formula & space group & case & functional & phonon thermal conductivity [W m-1 K-1] \\
\hline
Ba$_2$GaNbO$_6$ & No. 225 & at 300 K & ML-r2SCAN & 7.4 \\
MgPTe$_3$ & No. 148 & at 300 K & ML-r2SCAN+rVV10 & 2.41 \\